compound	symmetry	case	theory	antisite pair formation energy (nearby sites) [eV]
NH4B6PO10(OH)4·H2O	P-1	B–N antisite pair, charge: 0	ML-r2SCAN+rVV10	3.08